Calculated results with some random noise added

## B4 ZnO, Na occupying one Zn site adjacent to Zn at an interstitial site
approximate HSE06 results
remark: Na_Zn–Zn_i(+1) has rearranged away from the named sites; a level of Na_Zn may be missing
neutral binding energy: 5.16 eV